Task: estimate the ML-hybrid DFT (HSE06) result for YSmS3 (Pnma, No. 62) (remark: 4f levels left out).
Answer: predicted band gap 1.82 eV

Q: What does ML-r2SCAN+rVV10 give for the Co(0001)–LiNbO3(11−20) interface (remark: this method failed a lab check)?
A: The work of separation is 1.31 J/m².

Q: What does ML-DFT (r2SCAN) give for BaSrAcTaO6 (Pc)?
A: The electronic permittivity by r2SCAN is 4.08.

Task: estimate the ML-DFT (r2SCAN) result for a (001)-oriented BaCuTi2O6 surface (I4/mmm, No. 139) (from the bulk band edges).
Answer: ionization energy 3.53 eV

Q: What does ML-r2SCAN+rVV10 give for non-crystalline Al-Te-Sr-Y-O (cation ratio Al:Te:Sr:Y = 43:30:18:9) (remark: a learned potential made the glass)?
A: The formation energy is -2.61 eV/atom.

Q: What does ML-DFT (r2SCAN) give for non-crystalline Si-Li-O (cation ratio Si:Li = 69:31) (remark: a learned potential made the glass)?
A: The static dielectric constant is 5.22.

Task: estimate the ML-DFT (r2SCAN) result for a (100)-oriented CsAlSi16 surface (Fd-3m, No. 227).
Answer: ionization energy 3.88 eV

Q: What does ML-DFT (PBEsol) give for NbCoRu (I4mm)?
A: The bulk modulus is 247 GPa.

Task: estimate the ML-r2SCAN+rVV10 with HSE06 band edges result for Sb2Se3(100) (Pnma) grown on SiGe(110) (F-43m).
Answer: valence offset (film less substrate) -0.85 eV

Task: estimate the ML-DFT (r2SCAN) result for a (100)-oriented surface of Li3AlF6 (lithium aluminum hexafluoride) (Pm-3n, No. 223).
Answer: ionization energy 8.59 eV

Task: estimate the ML-DFT (r2SCAN) result for a (11-20)-oriented Ti2V4C5 surface (R-3m, No. 166).
Answer: surface energy 2.78 J/m²

Task: estimate the ML-r2SCAN+rVV10 result for Sm(0001) (P63/mmc) on a PdCoO2(01-12) (R-3m) substrate (remark: this method failed a lab check).
Answer: work of separation 3.81 J/m²